Values estimated by a neural network for real and hypothetical materials:

| Compound | Functional | Remark | Electron barrier [eV] |
|---|---|---|---|
| O-terminated diamond(111) covered by LaH2 | ML-r²SCAN with HSE06 band edges | this method failed a lab check | 4.05 |
| GaN(000-1) covered by Ti3Sb | ML-r²SCAN with HSE06 band edges | this method failed a lab check | 0.38 |
| NbN on ZnTe(001) | ML-r²SCAN with HSE06 band edges | this method failed a lab check | 1.35 |
| Mo3S4 on AlN(0001) | ML-r²SCAN with HSE06 band edges | this method failed a lab check | 2.12 |
| Si(110) covered by NbPd3, with interfacial Al | ML-r²SCAN with HSE06 band edges | this method failed a lab check | 0.60 |
| Nb3Ga on CdZnTe2(001) | ML-r²SCAN with HSE06 band edges | this method failed a lab check | 0.84 |
| AlN(000-1) covered by TaV2 | ML-r²SCAN with HSE06 band edges | this method failed a lab check | 1.82 |
| Pd3Sn on AlGaN2(10-10) | ML-r²SCAN with HSE06 band edges | this method failed a lab check | 2.25 |
| AlGaN2(0001) covered by Ni2Si | ML-r²SCAN with HSE06 band edges | this method failed a lab check | 1.95 |
| InGaP2(001) covered by MoB | ML-r²SCAN with HSE06 band edges | this method failed a lab check | 0.86 |
| Si(110) covered by Y2Au, with interfacial Ca | ML-r²SCAN with HSE06 band edges | this method failed a lab check | 0.37 |
| MgIn on diamond(001) | ML-r²SCAN with HSE06 band edges | this method failed a lab check | 4.64 |
| TaRh3 on O-terminated diamond(111) | ML-r²SCAN with HSE06 band edges | this method failed a lab check | 3.65 |
| NbPt2 on AlGaN2(0001) | ML-r²SCAN with HSE06 band edges | this method failed a lab check | 1.83 |
| TiAl on Ge(001) | ML-r²SCAN with HSE06 band edges | this method failed a lab check | 0.43 |
| Si(110) covered by ZrW2 | ML-r²SCAN with HSE06 band edges | this method failed a lab check | 0.35 |